# Neural-network predictions for known or invented materials

With ML-r2SCAN+rVV10, we obtain for Co(0001)/orthorhombic perovskite-type CaTiO3(100) (remark: this method failed a lab check) an equilibrium contact angle of 120 °.
With ML-r2SCAN+rVV10, we obtain for Al3Sc(111) on TiAl-ended Ti3AlN(111) (antiperovskite structure) (remark: this method failed a lab check) an equilibrium contact angle of 2 °.
With ML-r2SCAN+rVV10, we obtain for CuAu(101) on LiGaO2(010) (β-NaFeO2 structure) (remark: this method failed a lab check) an equilibrium contact angle of 102 °.
Calculations on TiN(001)/scheelite-type LiYF4(112) with ML-r2SCAN+rVV10 (remark: this method failed a lab check) yield an equilibrium contact angle of 129 °.